Machine-learning estimates, not calculations

formula  space group  system  functional  remark  result
A-La$_2$O$_3$  -  Li$_{\mathrm{i}}$–C$_{\mathrm{O}}$ pair  ML-estimated hybrid DFT (HSE06)  shallow levels aren't counted  charge-state transition level (0/-) referenced to the VBM 3.37 eV
alpha-quartz SiO2  P3221  Al on Si's site next to a vacancy of Si  ML-hybrid DFT (HSE06)  shallow levels aren't counted  charge-state transition level (2-/3-) referenced to the VBM 5.5 eV
zircon-type ZrSiO$_4$  -  P$_{\mathrm{Si}}$–Mg$_{\mathrm{Si}}$ pair  estimated hybrid DFT (HSE06)  shallow levels aren't counted  charge-state transition level (0/-) referenced to the VBM 1.25 eV
monoclinic HfO$_2$  P2$_1$/c  N$_{\mathrm{i}}$–K$_{\mathrm{Hf}}$ pair  surrogate hybrid DFT (HSE06)  shallow levels aren't counted  charge-state transition level (2-/4-) referenced to the VBM 3.52 eV
monoclinic ZrO$_2$  P2$_1$/c  F$_{\mathrm{O}}$–Ba$_{\mathrm{Zr}}$ pair  ML-estimated hybrid DFT (HSE06)  shallow levels aren't counted  charge-state transition level (+/-) referenced to the VBM 1.44 eV
cubic CeO$_2$  -  Zr$_{\mathrm{Ce}}$–Cd$_{\mathrm{Ce}}$ pair  ML-predicted hybrid DFT (HSE06)  shallow levels aren't counted  charge-state transition level (0/-) referenced to the VBM 1.05 eV
α-Al$_2$O$_3$  R$\bar{3}$c  Sc$_{\mathrm{Al}}$–C$_{\mathrm{O}}$ pair  ML-predicted hybrid DFT (HSE06)  shallow levels aren't counted  charge-state transition level (3+/2+) referenced to the VBM 2.22 eV
rutile GeO$_2$  -  Co$_{\mathrm{i}}$–V$_{\mathrm{Ge}}$ pair  estimated hybrid DFT (HSE06)  shallow levels aren't counted  charge-state transition level (+/-) referenced to the VBM 1.24 eV
gallium nitride GaN  -  O$_{\mathrm{N}}$–As$_{\mathrm{Ga}}$ pair  ML-estimated hybrid DFT (HSE06)  shallow levels aren't counted  charge-state transition level (3+/+) referenced to the VBM 1.29 eV
4H-SiC  P63mc  K on Si's site next to Te on C's site  ML-predicted hybrid DFT (HSE06)  shallow levels aren't counted  charge-state transition level (2+/+) referenced to the VBM 0.3 eV
wurtzite AlN  P63mc  Sc on Al's site next to Zr on Al's site  estimated hybrid DFT (HSE06)  shallow levels aren't counted  charge-state transition level (0/-) referenced to the VBM 5.01 eV
2H-MoS$_2$  P6$_3$/mmc  Cu$_{\mathrm{Mo}}$–B$_{\mathrm{Mo}}$ pair  surrogate hybrid DFT (HSE06)  shallow levels aren't counted  charge-state transition level (-/2-) referenced to the VBM 0.66 eV